Machine-learning estimates, not calculations

* monoclinic HfO2, Mo occupying one Hf site next to O at an interstitial site: ML-predicted HSE06 binding energy of the complex formed via Mo_Hf(+2) + O_i(+1) → Mo_Hf–O_i(+3) -0.74 eV
* 4H-SiC, P at a site normally held by Si in the first coordination shell of a vacancy left by a missing Si atom: ML-estimated HSE06 binding energy evaluated at the conduction band's bottom 1.92 eV
* α-quartz SiO2, Ca replacing a Si atom paired with a H atom at an interstitial site: ML-HSE06 (remark: shallow levels aren't counted) transition level below conduction band (-1/-3) 0.25 eV
* Al2O3, interstitially diffusing Br, q = +3, corundum: ML-predicted r2SCAN migration barrier 2.65 eV
* monoclinic ZrO2 (P21/c), Ca-on-Zr substitution and Mg on the Zr sublattice side by side: surrogate HSE06 binding energy of the pair in charge state -2 0.81 eV
* CaF2 (Fm-3m), S_F substitution next to a fluorine atom at an interstitial site: ML-predicted HSE06 (remark: shallow levels aren't counted) 0/-1 thermodynamic level (from VBM) 5.05 eV
* c-Si, P in place of one Si atom paired with a Fe interstitial: surrogate HSE06 binding energy, neutral complex from neutral partners 0.01 eV
* wurtzite AlN, Ag_Al substitution next to a Co_i interstitial: ML-predicted HSE06 (remark: shallow levels aren't counted) energy of the 0/-1 transition above the valence band top 2.8 eV
* alpha-SnO (P4/nmm), nearest-neighbor pair of Mn on the Sn site and an As_Sn substitution: ML-estimated HSE06 energy gain upon As_Sn(+1) + Mn_Sn(+1) → As_Sn–Mn_Sn(+2) 0.01 eV
* bixbyite In2O3 (Ia-3), nearest-neighbor pair of interstitial copper and the indium vacancy: ML-predicted HSE06 binding energy (positive if they attract) (v_In(0) + Cu_i(+2) → v_In–Cu_i(+2)) 1.77 eV
* wurtzite ZnO (P63mc), substitutional La on the Zn site as a nearest neighbour of substitutional Ga on the Zn site: surrogate HSE06 binding energy of the +2 complex -0.39 eV
* germanium, Ga_Ge-O_Ge complex: estimated HSE06 (remark: shallow levels aren't counted) thermodynamic 0/-1 level above the valence band 0.57 eV